Rough figures, taken from calculations and perturbed at random.

Going by approximate DFT-HSE06, the 2D migration barrier in the (0 0 1) plane for Ca migration by the interstitial mechanism in ZnO (P63mc, wurtzite, charge +2) (remark: In r2SCAN a form with the displaced host atom further from the guest, or the host further rearranged, lies up to 0.3 eV below the lowest compact form) should be about 0.7 eV.
Estimated migration barrier for 3D percolation for interstitial Br diffusion in rock-salt MgO (Fm-3m, charge state -1) (approximate DFT-HSE06): 1.88 eV.
We report the approximate DFT-r2SCAN migration barrier for 3D percolation for interstitial Sn diffusion in ordered zinc-blende GeSi (F-43m, charge state 0) as 1.57 eV.
For interstitial Ni diffusion in fluorite-type CaF$_{2}$ (Fm-3m, charge state 0), the migration barrier for 3D percolation at the approximate DFT-r2SCAN level of theory is about 0.50 eV.
Next is Ge migration by the interstitial mechanism in ZrO2 (P21/c, monoclinic, charge +4), where approximate DFT-r2SCAN puts the 2D migration barrier in the (1 0 0) plane at about 2.95 eV.
For the migration barrier for 3D percolation for C migration by the interstitial mechanism in Al2O3 (R-3c, corundum, charge -2), the approximate DFT-HSE06 value is 1.48 eV.
For diffusion of the Cd$_{\mathrm{Zn}}$-V$_{\mathrm{Zn}}$ complex in zinc-blende SeZn (F-43m, charge state -2), the migration barrier for 3D percolation at the approximate DFT-r2SCAN level of theory is about 1.55 eV.
When S migration by the vacancy mechanism in GeO2 (P42/mnm, rutile, on O's site, paired with a vacancy of O, charge +2) is treated with approximate DFT-r2SCAN, the 2D migration barrier in the (0 0 1) plane is 2.2 eV.
Next is interstitial Br diffusion in zinc-blende GaSb (F-43m, charge state -1) (remark: In r2SCAN, at the highest saddle, a mostly filled level lies 0.26 eV above the host's conduction edge, so with that method's gap the defect may not hold this charge there), where approximate DFT-HSE06 puts the migration barrier for 3D percolation at about 0.91 eV.
For reference, the approximate DFT-r2SCAN migration barrier for 3D percolation for interstitial H diffusion in fluorite-type CaF$_{2}$ (Fm-3m, charge state +1) is 0.15 eV.
Based on approximate DFT-r2SCAN, the 2D migration barrier in the (0 0 1) plane for Ti migration by the interstitial mechanism in YOF (R-3m, rhombohedral, charge +4) (remark: r2SCAN's barrier changed by +0.55 eV from the smaller supercell to the larger, so it may not be converged in the cell's size; In r2SCAN a form with the displaced host atom further from the guest, or the host further rearranged, lies up to 0.8 eV below the lowest compact form; In r2SCAN the search met a form with two or more host atoms on other elements' sites, 3.5 eV under the path's top; The r2SCAN search in 96 sites also met a path whose top is at only about 2.0 eV) is estimated at about 2.77 eV.
The entry for interstitial Ar diffusion in diamond-cubic Si (Fd-3m, charge state 0) records the approximate DFT-HSE06 migration barrier for 3D percolation as about 1.10 eV.
For reference, the approximate DFT-r2SCAN migration barrier for 3D percolation for interstitial F diffusion in zinc-blende AsB (F-43m, charge state +1) (remark: At the lowest form or the saddle a carrier is only weakly bound, and spreads over much of the supercell; The program warned of excitonic_instability at the lowest form or on the highest hop, so an electronic state may not be the lowest) is about 2.4 eV.
The approximate DFT-HSE06 prediction for the migration energy along [0 0 1] of Ta migration by the interstitial mechanism in Al2O3 (C2/m, θ-phase, charge +2, unpaired electrons: 1) is about 1.7 eV.
Using approximate DFT-r2SCAN, we find that the 2D migration barrier in the (1 0 0) plane for interstitial H diffusion in monoclinic O$_{2}$Zr (P2$_{1}$/c, charge state -1) is 1.63 eV.
The value we adopt for the approximate DFT-HSE06 migration energy along [0 1 0] of diffusion of the Y$_{\mathrm{Al}}$-V$_{\mathrm{Al}}$ complex in θ-Al$_{2}$O$_{3}$ (C2/m, charge state -3) is about 2.97 eV.
The value we adopt for the approximate DFT-r2SCAN migration barrier for 3D percolation of interstitial Pt diffusion in zinc-blende SeZn (F-43m, charge state 0) is 0.3 eV.
Here the migration barrier for 3D percolation for interstitial Ge diffusion in fluorite-type CaF$_{2}$ (Fm-3m, charge state 0) is given by approximate DFT-HSE06 as 0.6 eV.
